ML-r²SCAN+rVV10 gives C6H7N3OS in No. 2 a universal anisotropy index of 4.4.

ML-r2SCAN gives Be1 F4 Sr1 in No. 141 a universal anisotropy index of 3.8.

ML-r2SCAN gives Ca1 Mg1 Te4 Zn2 in No. 121 a universal anisotropy index of 1.74.

ML-r2SCAN gives Nb2 Ni1 Pd9 in No. 123 a universal anisotropy index of 0.40.

ML-r2SCAN predicts that Al8 Ga5 N22 Sc9 in No. 160 has a universal anisotropy index of 0.231.

ML-r2SCAN predicts that La2 Ni1 Y1 in No. 62 has a universal anisotropy index of 0.254.

ML-r2SCAN gives Au2 In11 La1 Ni11 Sr1 in No. 6 a universal anisotropy index of 0.49.

ML-r2SCAN predicts that Pd1 Y2 Zn7 in No. 115 has a universal anisotropy index of 2.45.

ML-r2SCAN gives Cr1 Ge6 N2 Sn1 in No. 123 a universal anisotropy index of 0.52.

ML-r2SCAN predicts that HfVNbZn in P4mm has a universal anisotropy index of 0.60.

ML-r²SCAN+U predicts that Ca2 F18 Ni7 in No. 2 has a universal anisotropy index of 0.85.

ML-r2SCAN gives Li2NiGa in F-43m a universal anisotropy index of 3.0.

ML-r2SCAN gives Ca2Ir4SiAs3 in P-4m2 a universal anisotropy index of 0.118.

ML-r²SCAN+rVV10 predicts that Cu1 Se1 Te1 Y1 in No. 5 has a universal anisotropy index of 0.63.

ML-r2SCAN gives S12 Si3 Y4 in No. 161 a universal anisotropy index of 1.55.

ML-r2SCAN predicts that Au1 Ge2 Si2 Sr2 Y1 in No. 123 has a universal anisotropy index of 0.44.

ML-r²SCAN+U gives CaMg14CoO16 in Pmmm a universal anisotropy index of 0.148.

ML-r2SCAN predicts that Ca3NiGa3Ge2 in P-62m has a universal anisotropy index of 0.277.

ML-r2SCAN gives Au6 Mn1 Ti1 in No. 123 a universal anisotropy index of 1.07.

ML-r2SCAN predicts that Gd2 H2 Na3 O13 Os1 Si2 in No. 157 has a universal anisotropy index of 0.238.

ML-r2SCAN predicts that Cr4 Sc5 Zn1 in No. 123 has a universal anisotropy index of 0.40.

ML-r2SCAN gives Ba1 Si3 Y1 in No. 107 a universal anisotropy index of 0.34.

ML-r²SCAN+rVV10 gives P5 Sr8 Te1 in No. 82 a universal anisotropy index of 0.38.

ML-r2SCAN predicts that Mg2 Sb2 Se8 in No. 2 has a universal anisotropy index of 2.32.